monoclinic LiY11W12O48 (No. 8) / ML-r²SCAN+U / predicted band gap: 1.79 eV